Crystal & Space group & Theory & ε(0) \\
\hline
SrCoF5 & P1 & ML-r2SCAN+U and HSE06 & 8.4 \\
tetragonal LiMnSb & No. 129 & ML-r2SCAN and r2SCAN+rVV10 & 13.6 \\
monoclinic Bi$_3$O$_4$F & No. 5 & ML-r2SCAN+U and HSE06 & 25.4 \\
cubic Ba$_2$PdZrO$_6$ & No. 225 & ML-r²SCAN & 26.1 \\
Ta3Nb2Bi5F40 & C2/c & ML-r²SCAN & 15.0 \\
orthorhombic Bi$_2$TiO$_5$ & No. 62 & ML-r²SCAN & 40.0 \\
tetragonal BaNd$_2$MnO$_5$ & No. 140 & ML-r2SCAN+U, with PBEsol+U's ε∞ & 26.6 \\
monoclinic Sr$_4$Li$_3$La$_4$Cr$_3$O$_{16}$ & No. 11 & ML-r2SCAN+U and HSE06 & 21.2 \\